To the reader: each result here is what a machine-learned model estimates the named functional would give, not a calculation or measurement. Some random noise has been added.

For TaN(11-20) (ε-TaN structure) covered first with F at 5.4 atoms per nm² and then with Al(111) (remark: this method has passed no lab check, and failed one on pairs that react), we find the ML-predicted r2SCAN+rVV10 work of separation (relaxed separated slabs minus the joined interface, per unit area, with the impurity on its preferred side) to be 1.56 J/m2.
For rutile-type TiO2(110) covered first with an amount of Mg equivalent to 1/2 ML and then with Pt(111) (remark: not checked against measurements), the relaxed adhesion energy (work per area to split the interface, minimized over which surface keeps the impurity) at the ML-predicted r2SCAN level of theory is 2.4 J/m².
Note that the ML-predicted r2SCAN interfacial work of separation (both surfaces relaxed, impurity retained by the one that binds it more strongly) for the Hf(0001)/rock salt-type LiCl(001) stack with B at 9.3 atoms per nm² between the layers (remark: not checked against measurements) is about 0.66 J/m².
For In(101) in contact with B-ended VB2(0001) (aluminium diboride structure) across an interface containing Cl at a coverage of 0.43 ML (remark: this method has passed no lab check, and failed one on pairs that react), the relaxed work of separation (cost per unit area of detaching the film, with the impurity on the more favourable face) at the ML-predicted r2SCAN+rVV10 level of theory is 1.3 J/m².
With exchange and correlation described by ML-predicted r2SCAN, the relaxed work of separation for V2C(111) (ζ-Fe2N structure) coated with Sr(111), with H at a coverage of 1.62 ML at the boundary (remark: not checked against measurements) is 1.3 J/m².
If ML-predicted r2SCAN is used for RuAl(110) deposited over 2.3 atoms/nm² of O on YF3(001) (β-YF3 structure) (remark: not checked against measurements), the resulting interfacial work of separation (both surfaces relaxed, impurity retained by the one that binds it more strongly) is 0.8 J/m2.
